Machine-learning estimates, not calculations

m-hafnium(IV) oxide, Hᵢ-Cuᵢ associate
functional: surrogate DFT-HSE06
binding energy (positive if they attract) (Fermi level at the host's own trapped hole's level): -0.79 eV